Surrogate-model predictions

ML-estimated HSE06 predicts that a complex of silver replacing hafnium and carbon replacing oxygen in monoclinic hafnium dioxide in No. 14 has a binding energy (positive if they attract) (Ag_Hf(-3) + C_O(+1) → Ag_Hf–C_O(-2)) of 1.93 eV.